Approximate values from a learned model for real and hypothetical materials:

Q: What does ML-r²SCAN+rVV10 with HSE06 band edges give for a hexagonal C(0001)/rhombohedral RbErS2(10-14) stack (remark: this method failed a lab check; 4f levels left out)?
A: The n-SBH is 2.42 eV.